RbPdAsS₄ (#140) / ML-r2SCAN+rVV10 / effective mass (holes) 2.4 mₑ